Rough figures, taken from calculations and perturbed at random

crystal  case  method  remark  result
monoclinic HfO2  tungsten-on-hafnium substitution complexed with a hydrogen interstitial  approximate HSE  -  pair binding energy (positive if bound) for W_{Hf}⁰ + H_{i}⁻ → (W_{Hf}–H_{i})⁻ 0.18 eV
3C-SiC  aluminum-on-silicon substitution complexed with a silicon-site vacancy  approximate HSE  Al_Si–v_Si can rearrange into a lower defect; v_Si can rearrange into a lower defect  pair binding energy (positive if bound) for Al_{Si}⁻ + V_{Si}⁻ → (Al_{Si}–V_{Si})²⁻ -0.61 eV